| Crystal | Space group | Case | Method | Remark | Result |
|---|---|---|---|---|---|
| amorphous Zr70Ni30 oxynitride with 50% N | - | - | ML-r2SCAN+rVV10 | a learned potential made the glass | Young's modulus 141 GPa |
| SrMg₃TiN₄ | No. 88 | Nb on the Ti site (Nb_Ti) | ML-DFT-HSE06 | further charges may be stable | (1+/0) level relative to the valence band maximum 3.04 eV |
| amorphous 83.7SiO₂-8.7Al₂O₃-7.6GeO₂ (mol%) | - | - | ML-r2SCAN+rVV10 | a learned potential made the glass | Young's modulus 69 GPa |
| Mg₆Sn₁₆Si₇ | No. 225 | - | ML-DFT-r2SCAN | without LO-TO splitting | highest Γ-point phonon frequency 337 cm^-1 |
| Li₁₆V₃S₁₁ | No. 166 | - | ML-DFT-r2SCAN | - | static ε_r 10.0 |
| rhombohedral GeSb₂Te₄(0001)/rhombohedral WS₂(0001) heterojunction | - | - | ML-r2SCAN+rVV10 with HSE06 band edges | - | valence-band edge of GeSb₂Te₄ above that of WS₂ 0.72 eV |
| W₃Pb/a-Al₂O₃ | - | - | ML-DFT-r2SCAN | a learned potential made the glass | W_sep (unrelaxed) 0.39 J/m2 |
| LaPd₅ contact to In₂AsP(001) | - | - | ML-DFT-r2SCAN | - | areal energy density of the interface -0.33 J/m2 |